Output of a DFT surrogate:

formula, space group, functional, negative of the ratio of the real to the imaginary part of the permittivity at 633 nm
Ca6Ni2Ge2Pd3, P1, ML-r²SCAN, 0.21
Au₃Rh₂Pt₃, "P6̄2m, hexagonal", ML-r²SCAN, 0.69
AlIr₂HfCa, "I4̄m2, tetragonal", ML-r²SCAN, 0.01
In₂La₅As, "Pbam, orthorhombic", ML-r²SCAN, 0.13
Fe₄TeAu₅, "P4/mmm, tetragonal", ML-r²SCAN, 0.44
Pt₄RuNb₅, "P4/mmm, tetragonal", ML-r²SCAN, 0.18
Mg₂Se, "P6̄2m, hexagonal", ML-r²SCAN, 0.13
GaIr₂Ba, "R3̄m, rhombohedral", ML-r²SCAN, 0.09
Co3Sb4, C2/m, ML-r²SCAN, 0.00
Sn₃CoSr, "I4mm, tetragonal", ML-r²SCAN, 0.07
Pt₃Al₁₂Y₄La₂, "P4/mmm, tetragonal", ML-r²SCAN, 0.05
TiGaNb₆, "I4/mmm, tetragonal", ML-r²SCAN, 0.30
Ru₅Ta₂B₂P, "P4/mbm, tetragonal", ML-r²SCAN, 0.00
In₂Ga₂Sn₄SbPd₂, "I4/mmm, tetragonal", ML-r²SCAN, 0.85
ZnGa₆P, "Pm3̄, cubic", ML-r²SCAN, 0.68
Ag₅NiCd₉Al₈, "C2/m, monoclinic", ML-r²SCAN, 0.65
Ta₃HfBa₂N₆, "C2/m, monoclinic", ML-r²SCAN, 0.14
Au₅SnInScLa₂, "P1, triclinic", ML-r²SCAN, 0.36
Ga₂AuPd₇, "I4/mmm, tetragonal", ML-r²SCAN, 0.33
Bi₂Ir₇Te₂, "C2/m, monoclinic", ML-r²SCAN, 0.03
Pt₄Pd₂Cr, "C2/m, monoclinic", ML-r²SCAN, 0.73
Ni2Ag3Sn2Au12, C2/c, ML-r²SCAN, 0.88
Zn₅Cu₄, "P4/mmm, tetragonal", ML-r²SCAN, 2.28
NaFe₃B₄Rh₃, "P3̄m1, trigonal", ML-r²SCAN, 0.03
In₃Pt₄AgSr₂, "P4̄m2, tetragonal", ML-r²SCAN, 0.61
Ni₁₂YSi₄, "Im3̄, cubic", ML-r²SCAN, 0.33
Ag₇Pt₅, "Pm, monoclinic", ML-r²SCAN, 0.62
CoCr₂Al₂La₆Te₁₆, "P2/m, monoclinic", ML-r²SCAN, 0.00
Au₅Fe₂YbSr₃, "R3̄c, rhombohedral", ML-r²SCAN, 0.35
In₂Cu₇MgSb₂, "C2/m, monoclinic", ML-r²SCAN, 0.68
Ni₃NbSrBaGe₇, "Pm, monoclinic", ML-r²SCAN, 0.02
PdSn₂Na₇, "Cmcm, orthorhombic", ML-r²SCAN, 0.16